# ML estimates for known or invented materials (not calculations)

1. tetragonal Ta<sub>2</sub>Si(101) on a hexagonal Si<sub>3</sub>N<sub>4</sub>(11-20) substrate: ML-r2SCAN+rVV10 (remark: this method failed a lab check) work of separation 3.31 J/m²
2. monolayer PtS2 on Ti3C2Cl2: ML-r2SCAN+rVV10 with HSE06 band edges (remark: this method failed a lab check) electron barrier 0.45 eV
3. Au in the Ru matrix (T = 400 K): ML-r²SCAN free energy of segregation to grain boundaries -0.73 eV
4. BaSr<sub>2</sub>B<sub>3</sub>Mo<sub>6</sub>F<sub>3</sub> [R-3m, rhombohedral]: ML-HSE estimated band gap 0.00 eV
5. amorphous Si62Al38 oxynitride with 8% N: an ML model of a learned potential density 2.48 g/cm³
6. largely disordered Pt3Y on amorphous HfO2: ML-r²SCAN (remark: a learned potential made the glass; this method failed a lab check) effective work function 4.38 eV
7. Pd<sub>5</sub>Sn<sub>3</sub>O<sub>16</sub> [C2, monoclinic]: ML-r²SCAN shear modulus 51 GPa
8. body-centered cubic Ti, Ti vacancy hopping, path: the easiest: ML-r2SCAN on a learned potential's paths migration barrier 0.32 eV
9. LaHg [Pm-3m, cubic], (110) surface plane: ML-r²SCAN work function 3.03 eV
10. Ga<sub>2</sub>AsP covered by Zr<sub>x</sub>Hf<sub>1−x</sub>O<sub>2</sub> (x = 0.6): ML-r2SCAN with hybrid band edges (remark: a learned potential made the glass; this method failed a lab check) electron barrier 1.28 eV
11. Ga<sub>9</sub>H<sub>17</sub>NO<sub>2</sub> [P-1, triclinic]: ML-r2SCAN+rVV10 hole mass 3.7 m_e
12. Hf(0001)/single-layer MoSSe (Se side down): ML-r2SCAN+rVV10 unrelaxed work of separation 2.12 J/m²